I4/mmm Pt2Si(101) on F-43m AlP(110) by ML-r2SCAN+rVV10 (remark: this method failed a lab check) → interfacial work of separation 1.73 J/m2
NiOClH in P21/m, (001) surface by ML-r2SCAN+rVV10 → surface formation energy 0.30 J/m2
CaPt5Sn in R-3, rhombohedral by ML-r2SCAN → formation energy per atom -0.61 eV per atom
bilayer PtS by ML-r2SCAN+rVV10 (remark: this method failed a lab check) → work of adhesion 0.544 J/m2
BaWF5 in C2/c, (11-1) surface, from the bulk band edges by ML-r2SCAN+U → ionisation energy 4.74 eV
P21/c NdS2(100) on Fm-3m BaF2(110) by ML-r2SCAN+rVV10 with HSE06 band edges (remark: 4f levels left out) → barrier height for holes going from NdS2 to BaF2 4.62 eV
S0.63As0.25Ag0.12 glass by ML-r2SCAN+rVV10 (remark: a learned potential made the glass) → mass per unit volume 3.61 g/cm3
Os(0001) on an AlPO4(10−12) (berlinite structure) substrate by ML-r2SCAN+rVV10 with HSE06 band edges → n-type Schottky barrier 3.07 eV
RhPtZnAl in P4mm by ML-r2SCAN → predicted bandgap energy 0.00 eV
V3Mg2O8 in C2, monoclinic by ML-r2SCAN+U → average electron effective mass 6.1 m₀
Li2GaIO6 in R3, H on O's site by ML-HSE06 (remark: further charges may be stable) → (0/1+) donor level above the valence band 2.99 eV
stack with a mixed oxide of lanthanum (50%) and barium (50%) between amorphous SiO2 and amorphous HfO2 by ML-r2SCAN (remark: a learned potential made the glass; this method failed a lab check; the HfO2 is largely crystalline) → gate threshold voltage shift -1.065 V
glassy Au0.48Ni0.33Ti0.19 by ML-r2SCAN (remark: a learned potential made the glass) → mass per unit volume 13.05 g/cm3
Ta8Zn in I4/mmm, neutral Zn vacancy, Zn-rich by ML-r2SCAN → formation energy E_f 2.36 eV
amorphous Ge13Ga13Se74 by ML-r2SCAN+rVV10 (remark: a learned potential made the glass) → elastic modulus 17.5 GPa
TaNi2Ga/AlN(000-1) by ML-r2SCAN with HSE06 band edges (remark: this method failed a lab check) → n-type Schottky barrier 2.66 eV
Ca4Pd2Ag5 in P3m1, trigonal by ML-r2SCAN → modulus of rigidity (G) 21.0 GPa
I4/mmm Pt2Si(112) on I4/mmm Ba2ZnN2(001) by ML-r2SCAN+rVV10 with HSE06 band edges (remark: this method failed a lab check) → n-type Schottky barrier 0.99 eV
CaTaFeNi7 in P-1, triclinic by ML-r2SCAN → predicted bandgap energy 0.00 eV
Er4BaMo(10-12) surface in P6/mmm, hexagonal by ML-LDA → E_vac − EF 2.99 eV
Ag2SiTe2S(010) surface in Cmc21, orthorhombic, from the bulk band edges by ML-r2SCAN → ionisation energy 5.19 eV
Cs4K12SeS7 in C2/c by ML-r2SCAN → predicted bandgap energy 2.47 eV
Sn(100) on Ti2N(111) (anti-rutile structure) by ML-r2SCAN+rVV10 (remark: this method failed a lab check) → interfacial work of separation 1.90 J/m2
Zn6Hg3As2At6I6 in P-1, triclinic, carriers: both by ML-HSE06 with spin-orbit coupling where it matters, averaged at 300 K → avg. mh* at the HSE06 level 0.75 m₀
NaCuIn2Te4 in I-4, tetragonal by ML-HSE06 → predicted bandgap energy 1.34 eV
GaBiO3 in Pnma, (121) surface by ML-r2SCAN → ionisation energy 6.15 eV
RbH3P2O6 in P-1, triclinic by ML-r2SCAN (remark: without LO-TO splitting) → highest optical phonon frequency at Γ 2942 1/cm
ScAs5O14 in P21, monoclinic by ML-r2SCAN+U and HSE06 → high-frequency dielectric constant ε∞ 2.95
amorphous Si55Zn29B16 oxide by ML-r2SCAN+rVV10 (remark: a learned potential made the glass) → formation energy -2.57 eV per atom
cubic GaAs(110)/loellingite FeAs2(101) by ML-r2SCAN+rVV10 (remark: this method failed a lab check) → interfacial work of separation 1.31 J/m2
YbTa2O6 in Pnma, (100) surface, from the bulk band edges by ML-r2SCAN → ionisation energy 3.27 eV
TmRhSn in P-3, trigonal by ML-r2SCAN → plasma frequency ωp 2.75 eV